Surrogate-model predictions

[ML-predicted HSE06] SiC, diffusing P interstitials [+1], 3C: migration barrier = 2.01 eV